Task: estimate the ML-DFT-HSE06 result for B2Cu2KLaS6 (No. 147).
Answer: electronic permittivity 4.41

Q: What does ML-DFT-r2SCAN give for As2K3LiMgNiS2 (No. 17)?
A: The electronic permittivity is 5.97.

Task: estimate the ML-DFT-HSE06 result for the cobalt chromium oxide Co3CrO6 (No. 148).
Answer: electronic permittivity 6.20

Task: estimate the ML-DFT-r2SCAN result for AsF16P (No. 62).
Answer: electronic permittivity by r2SCAN 1.86

Q: What does ML-DFT-r2SCAN give for Cu2GeSe4Sr (No. 121)?
A: The electronic permittivity by r2SCAN is 8.5.

Q: What does ML-DFT-HSE06 give for the silver palladium bromide Ag2PdBr8 (No. 15)?
A: The electronic permittivity is 6.12.

Task: estimate the ML-r2SCAN and r2SCAN+rVV10 result for NaTlAl2Cl8 (R-3).
Answer: electronic permittivity 2.71

Q: What does ML-DFT-HSE06 give for BrMoO4Yb (No. 2)?
A: The electronic permittivity is 3.74.

Q: What does ML-DFT-r2SCAN give for F8H2Na2Pd (No. 12)?
A: The electronic permittivity by r2SCAN is 2.27.

Task: estimate the ML-DFT-HSE06 result for Y3In2CoGe3O15 (Cm).
Answer: electronic permittivity 3.93

Task: estimate the ML-DFT-r2SCAN result for Ag2ClNO3 (No. 62).
Answer: electronic permittivity 3.77

Task: estimate the ML-HSE06, on the structure from r2SCAN+U result for C5A3 (pentacalcium trialuminate).
Answer: electronic permittivity 2.75

Task: estimate the ML-DFT-HSE06 result for Ce2Co5F18Hf3I12 (No. 1).
Answer: electronic permittivity 3.73

Q: What does ML-r2SCANh give for Ba2BeO6Te (No. 225)?
A: The electronic permittivity is 3.85.

Task: estimate the ML-DFT-r2SCAN result for Y2MgCd2Bi2O9 (R3c).
Answer: electronic permittivity by r2SCAN 4.58

Q: What does ML-DFT-r2SCAN give for the silver scandium sulfide AgScS2 (No. 62)?
A: The electronic permittivity by r2SCAN is 7.82.

Q: What does ML-DFT-HSE06 give for CdClSbTe2 (No. 62)?
A: The electronic permittivity is 9.9.

Task: estimate the ML-DFT-r2SCAN result for the copper chromium vanadium sulfide CuCr4VS8 (No. 51).
Answer: electronic permittivity by r2SCAN 12.1

Q: What does ML-r2SCANh give for Mg4C4S4N4Cl3F (P1)?
A: The electronic permittivity is 2.84.

Task: estimate the ML-HSE06, on the structure from r2SCAN+U result for YVCdWO8 (P-3m1).
Answer: electronic permittivity 3.89

Task: estimate the ML-DFT-HSE06 result for the cesium nickel bromide Cs2NiBr4 (No. 123).
Answer: electronic permittivity 2.85

Task: estimate the ML-DFT-r2SCAN result for bismuth thiophosphate (No. 14).
Answer: electronic permittivity by r2SCAN 6.68

Task: estimate the ML-DFT-r2SCAN result for HfTiO4 (I41/amd).
Answer: electronic permittivity by r2SCAN 4.70

Task: estimate the ML-r2SCAN and r2SCAN+rVV10 result for Ba3Ca4HgTe2S6 (R3).
Answer: electronic permittivity 5.57

Q: What does ML-DFT-HSE06 give for the strontium platinum hafnium oxide Sr2PtHfO6 (No. 225)?
A: The electronic permittivity is 4.65.

Task: estimate the ML-DFT-r2SCAN result for the lanthanum bismuth tantalum oxide LaBi2TaO7 (No. 74).
Answer: electronic permittivity 5.98

Task: estimate the ML-DFT-HSE06 result for the yttrium indium bismuth oxide YIn2BiO6 (No. 82).
Answer: electronic permittivity 4.89

Q: What does ML-DFT-r2SCAN give for C3H10Cu2N14 (P1)?
A: The electronic permittivity is 3.54.

Q: What does ML-DFT-r2SCAN give for C12H13N3O5 (No. 2)?
A: The electronic permittivity is 2.99.

Q: What does ML-DFT-HSE06 give for Mg4MnS5 (I-4)?
A: The electronic permittivity is 3.94.

Task: estimate the ML-DFT-HSE06 result for Rb2LiVO4 (Cmc21).
Answer: electronic permittivity 2.66

Task: estimate the ML-r2SCAN and r2SCAN+rVV10 result for K2BaCeS4 (Imma).
Answer: electronic permittivity 4.88